# A fitted model's guesses for real and hypothetical materials (not simulated directly)

Task: estimate the ML-r2SCAN+U result for Mg24CoZn4Ni3O32 [I4/mmm].
Answer: predicted energy gap 3.21 eV

Q: What does ML-DFT-r2SCAN give for RhPtAg₂Lu₂ [Cmmm, No. 65]?
A: The predicted energy gap is 0.00 eV.